Surrogate-model predictions

Formula & Functional & Remark & Result \\
\hline
monoclinic CuAl (001)/tetragonal YB4 (100) stack & surrogate r²SCAN+rVV10 & - & work of separation (WoS) 2.58 J/m² \\
cubic HoTl (111)/rhombohedral CaCN2 (01-12) stack & surrogate r²SCAN+rVV10 & this method failed a lab check: work of separation & work of separation (WoS) 0.84 J/m² \\
cubic Sc3InN (110)/monoclinic SrBi2O4 (100) stack & surrogate r²SCAN+rVV10 & this method failed a lab check: work of separation & work of separation (WoS) 1.25 J/m² \\
cubic Mo3Si (100)/orthorhombic NiSi (001) stack & surrogate r²SCAN+rVV10 & - & work of separation (WoS) 4.38 J/m² \\
Ccce AuSn4(110) on P4/mbm V3B2(100) & surrogate r²SCAN+rVV10 & - & work of separation (WoS) 3.02 J/m² \\
P4/nmm ZrSiS(001) on P63/mmc V2AlC(0001) & surrogate r²SCAN+rVV10 & - & work of separation (WoS) 2.95 J/m² \\
monoclinic Ni3Sn4 (001)/hexagonal Be (10-11) stack & surrogate r²SCAN+rVV10 & - & work of separation (WoS) 2.34 J/m² \\
Pm-3m LaMg(100) on R-3m MgB9N(0001) & surrogate r²SCAN+rVV10 & this method failed a lab check: work of separation & work of separation (WoS) 2.02 J/m² \\
Pnnm CrB4(100) on P-62m TaN(10-10) & surrogate r²SCAN+rVV10 & - & work of separation (WoS) 6.74 J/m² \\
brookite-structured TiO2 (110) with a CoAl (110) overlayer & surrogate r²SCAN+rVV10 & this method failed a lab check: a work of adhesion's change between two substrates & interfacial cleavage energy 1.05 J/m² \\
tetragonal V5Si3 (101)/trirutile ZnSb2O6 (101) stack & surrogate r²SCAN+rVV10 & this method failed a lab check: work of separation & work of separation (WoS) 3.44 J/m² \\
Fm-3m Ir(111) on P-4m2 Si3Ge(112) [diamond structure (110)] & surrogate r²SCAN+rVV10 & this method failed a lab check: work of separation & work of separation (WoS) 4.27 J/m² \\